Compound & Symmetry & System & Method & Remark & Result \\
\hline
Mn22H16CuN2O8S8 & P-1 & - & ML-r2SCAN+rVV10 & - & predicted VBM–CBM gap 0.55 eV \\
LaY3Ge3Se9S3 & R3c & - & ML-r²SCAN & - & E$_{form}$ -1.36 eV per atom \\
W$_{3}$Hf gate electrode on HfO$_{2}$ & - & - & ML-r²SCAN & a learned potential made the glass; this method failed a lab check & effective metal work function 3.67 eV \\
CaLaAl2 & Amm2 & - & ML-LDA & - & compression modulus 46.0 GPa \\
AuIn & P6$_{3}$/mmc & (10-10)-oriented surface & ML-RPBE & - & ΔE_H (RPBE) 0.26 eV \\
AgTaO3 & Pm-3m & (210) surface & an ML model of the study of adsorption in HSE06 (starting from r2SCAN's structures) & - & HSE06 adsorption energy of OH 1.36 eV \\
Pm-3m TbZn(100) on Fm-3m NaI(100) & - & - & ML-r2SCAN+rVV10 with HSE06 band edges & this method failed a lab check; 4f levels left out & electron Schottky barrier 0.73 eV \\
Ba$_{5}$Mg$_{2}$Sb & I4/mcm & - & ML-r²SCAN & - & shear modulus G 8.3 GPa \\
Ag$_{2}$PbTe$_{2}$S & Cmc2$_{1}$ & - & ML-r2SCAN+rVV10 & - & Drude plasma frequency 1.14 eV \\
CuMg$_{2}$GaS$_{4}$ & I-42m & - & ML-HSE & - & predicted VBM–CBM gap 2.98 eV \\
Mo3Mg on amorphous Al2O3 & - & - & ML-r²SCAN & a learned potential made the glass & work of adhesion W$_{ad}$ for rigid separation 1.86 J m⁻² \\
amorphous bismuth aluminum scandium oxynitride (Bi$_{0.7}$Al$_{0.25}$Sc$_{0.05}$ON$_{0.333}$) & - & - & ML-r2SCAN with HSE06's shift & a learned potential made the glass; this method failed a lab check & predicted Tauc gap energy E$_{T}$ 2.66 eV \\
amorphous Si$_{0.47}$Ca$_{0.3}$Zr$_{0.23}$O$_{1.7}$ & - & - & ML-r2SCAN+rVV10 & a learned potential made the glass & density (d) 3.30 g/cm3 \\
Li$_{2}$BiSbO$_{6}$ & Pnn2 & (010)-oriented surface & ML-r²SCAN & - & ionization potential (IP) 7.33 eV \\
amorphous Sb93Ta7 oxide & - & - & ML-r2SCAN+rVV10 & a learned potential made the glass & Young's modulus of elasticity 77 GPa \\
tetragonal MoSi$_{2}$ (101)/rhombohedral InBO$_{3}$ (10-11) & - & - & ML-r2SCAN+rVV10 with HSE06 band edges & this method failed a lab check & electron Schottky barrier 0.86 eV \\
amorphous Ga92Y8 oxynitride with 14% N & - & - & ML-r²SCAN & a learned potential made the glass & energy of formation (E$_{form}$) -2.11 eV per atom \\
Sc gate electrode on Al$_{2}$O$_{3}$ & - & - & ML-r²SCAN & a learned potential made the glass; this method failed a lab check & effective metal work function 3.44 eV \\
Sr0.5Pb0.5TiO3/Ca0.5Pb0.5Sn0.5Ti0.5O3 on NdGaO3(001) & - & - & an ML model of a dielectric-dependent hybrid with spin–orbit coupling & this method failed a lab check & barrier height for holes going from the first layer to the second layer 0.07 eV \\
SrZrO3/SrZr0.25Ti0.75O3 on LaAl0.75Ga0.25O3(001) & - & - & an ML model of a dielectric-dependent hybrid with spin–orbit coupling & this method failed a lab check & barrier height for holes going from the first layer to the second layer -0.30 eV \\
amorphous Te$_{0.43}$Ge$_{0.41}$In$_{0.16}$ & - & - & ML-r2SCAN+rVV10 & a learned potential made the glass & density (d) 5.68 g/cm3 \\
CaMg$_{3}$Au$_{2}$ & R-3m & - & ML-r²SCAN & - & Drude plasma frequency 5.27 eV \\
ReAlSi & I4mm & gallium substituting for rhenium (Ga$_{Re}$) & ML-HSE & further charges may be stable & acceptor ionization energy (0/-1) 0.09 eV \\
AgCuPO$_{4}$ & P-1 & neutral phosphorus-site vacancy (V$_{P}$), P-rich & ML-r²SCAN & - & defect formation energy 11.24 eV \\
tetragonal ZnAl$_{2}$Se$_{4}$ (001)/monoclinic ZnSiO$_{3}$ (110) junction & - & - & ML-r2SCAN+rVV10 with HSE06 band edges & - & barrier height for holes going from the film to the substrate 2.76 eV \\
LaZrCdAu$_{4}$ & F-43m & (110)-oriented surface & ML-r²SCAN & - & vacuum work function 3.80 eV \\
cubic C (100) grown on orthorhombic SiS$_{2}$ (110), lattice match 2 & - & - & ML-r2SCAN+rVV10 & this method failed a lab check & work of separation W$_{sep}$ 0.43 J m⁻² \\
LiMg$_{3}$Hg & Cmcm & (151)-oriented surface & ML-r²SCAN & - & vacuum work function 3.73 eV \\
bilayer W2SnS6 & - & - & ML-r2SCAN+rVV10 & this method failed a lab check & ideal work of separation 0.325 J m⁻² \\
Co$_{6}$CuTe & C2/m & (001)-oriented surface & an ML model of the study of adsorption in HSE06 (starting from r2SCAN's structures) & - & HSE06 adsorption energy of H -0.03 eV \\
TiRhWAl & F-43m & - & ML-r²SCAN & - & shear modulus G 86 GPa \\
Ta2NiSe2S4 & C2/m & - & ML-r2SCAN+rVV10 & - & Drude plasma frequency 1.81 eV \\